# Estimates from a network trained on simulations for possibly hypothetical materials

[ML-r2SCAN+rVV10 with HSE06 band edges] scheelite-type CaWO4 (101)/orthorhombic AlGaN2 (110) [wurtzite (10-10)] heterostructure: valence offset (film less substrate) = -1.82 eV
[ML-r2SCAN+rVV10 with HSE06 band edges] InSe (0001) (P63/mmc)/hexagonal InN (11-20) heterostructure: valence offset (film less substrate) = -0.09 eV
[ML-r2SCAN+rVV10 with HSE06 band edges] I-4 ZnGa2S4(100) on P3221 SiO2(10-10): valence offset (film less substrate) = 2.74 eV
[ML-r2SCAN+rVV10 with HSE06 band edges] tetragonal ZnSnP2 (110)/SiC (110) (F-43m) heterostructure: valence offset (film less substrate) = 1.01 eV
[ML-r2SCAN+rVV10 with HSE06 band edges] hexagonal MnTe (0001)/cubic BAs (111)B heterostructure: valence offset (film less substrate) = -0.08 eV
[ML-r2SCAN+rVV10 with HSE06 band edges] NaCl-type KH (110)/chalcopyrite AgInTe2 (001) heterostructure: valence offset (film less substrate) = -1.23 eV
[ML-r2SCAN+rVV10 with HSE06 band edges] rhombohedral CrCl3 (0001)/MnSbS3 (001) (C2/m) heterostructure: valence offset (film less substrate) = -2.61 eV
[ML-r2SCAN+rVV10 with HSE06 band edges] trigonal MgBr2 (0001)/monoclinic BiO2 (111) heterostructure: valence offset (film less substrate) = -0.17 eV
[ML-r2SCAN+rVV10 with HSE06 band edges] orthorhombic MgSiN2 (100)/hexagonal WSe2 (0001) heterostructure: valence offset (film less substrate) = -1.09 eV
[ML-r2SCAN+rVV10 with HSE06 band edges] cubic CsBr (110)/rhombohedral GeTe (11-20) heterostructure: valence offset (film less substrate) = -2.01 eV
[ML-r2SCAN+rVV10 with HSE06 band edges] α-CaF2 (111)/trigonal HfS2 (0001) heterostructure: valence offset (film less substrate) = -2.74 eV
[ML-r2SCAN+rVV10 with HSE06 band edges] orthorhombic TcP3 (100)/cubic GaAs (111)B heterostructure: valence offset (film less substrate) = -0.34 eV